ML-r²SCAN+rVV10 with HSE06 band edges gives monolayer BiOBr on TiC(100) (remark: this method failed a lab check) an electron barrier of -0.20 eV.
ML-r²SCAN+rVV10 with HSE06 band edges predicts that the HfSiS–GeSe monolayer interface (remark: this method failed a lab check) has an electron barrier of 1.40 eV.
ML-r²SCAN+rVV10 with HSE06 band edges predicts that the Pt (111)–GeSe monolayer interface (remark: this method failed a lab check) has an electron barrier of 1.04 eV.
ML-r²SCAN+rVV10 with HSE06 band edges gives the Rh (100)–PbI₂ monolayer interface (remark: this method failed a lab check) an electron barrier of 1.19 eV.
ML-r²SCAN+rVV10 with HSE06 band edges predicts that the NbSe₂–MoSe₂ monolayer interface (remark: this method failed a lab check) has an electron barrier of 1.63 eV.
ML-r²SCAN+rVV10 with HSE06 band edges predicts that the TaS₂–ZrNCl monolayer interface (remark: this method failed a lab check) has an electron barrier of 1.51 eV.
ML-r²SCAN+rVV10 with HSE06 band edges predicts that the Mg (0001)–GaTe monolayer interface (remark: this method failed a lab check) has an electron barrier of 0.44 eV.
ML-r²SCAN+rVV10 with HSE06 band edges gives the RuAl (110)–HfS₂ monolayer interface (remark: this method failed a lab check) an electron barrier of 0.46 eV.
ML-r²SCAN+rVV10 with HSE06 band edges predicts that the NbN (100)–phosphorene monolayer interface (remark: this method failed a lab check) has an electron barrier of 0.16 eV.
ML-r²SCAN+rVV10 with HSE06 band edges predicts that the NiTe₂–HfSe₂ monolayer interface (remark: this method failed a lab check) has an electron barrier of 0.25 eV.
ML-r²SCAN+rVV10 with HSE06 band edges gives the Al (110)–ZrS₃ monolayer interface (remark: this method failed a lab check) an electron barrier of 0.09 eV.
ML-r²SCAN+rVV10 with HSE06 band edges predicts that the NiSi₂ (111)–SnS monolayer interface (remark: this method failed a lab check) has an electron barrier of 1.02 eV.
ML-r²SCAN+rVV10 with HSE06 band edges gives the Ta₂Se–HfSe₂ monolayer interface (remark: this method failed a lab check) an electron barrier of 0.18 eV.
ML-r²SCAN+rVV10 with HSE06 band edges gives the NbC (100)–HfS₂ monolayer interface (remark: this method failed a lab check) an electron barrier of 0.25 eV.
ML-r²SCAN+rVV10 with HSE06 band edges predicts that the Fe (100)–WS₂ monolayer interface (remark: this method failed a lab check) has an electron barrier of 0.49 eV.
ML-r²SCAN+rVV10 with HSE06 band edges predicts that the Ti₂CCl₂–WSSe monolayer (Se side down) interface (remark: this method failed a lab check) has an electron barrier of 1.45 eV.
ML-r²SCAN+rVV10 with HSE06 band edges predicts that the Ir (111)–ZrNCl monolayer interface (remark: this method failed a lab check) has an electron barrier of 0.53 eV.
ML-r²SCAN+rVV10 with HSE06 band edges predicts that the Ti₃C₂Cl₂–MoTe₂ monolayer interface (remark: this method failed a lab check) has an electron barrier of 0.88 eV.
ML-r²SCAN+rVV10 with HSE06 band edges gives the Nb (100)–MoSe₂ monolayer interface (remark: this method failed a lab check) an electron barrier of 0.76 eV.
ML-r²SCAN+rVV10 with HSE06 band edges gives the TiN (100)–GaSe monolayer interface (remark: this method failed a lab check) an electron barrier of 0.26 eV.
ML-r²SCAN+rVV10 with HSE06 band edges predicts that the HfTe₂–WS₂ monolayer interface (remark: this method failed a lab check) has an electron barrier of 1.06 eV.
ML-r²SCAN+rVV10 with HSE06 band edges gives monolayer InSe on Pd(100) (remark: this method failed a lab check) an electron barrier of 0.65 eV.
ML-r²SCAN+rVV10 with HSE06 band edges gives monolayer ZrSe2 on W(111) (remark: this method failed a lab check) an electron barrier of 0.34 eV.
ML-r²SCAN+rVV10 with HSE06 band edges predicts that monolayer SnSe2 on Ag(110) (remark: this method failed a lab check) has an electron barrier of 0.02 eV.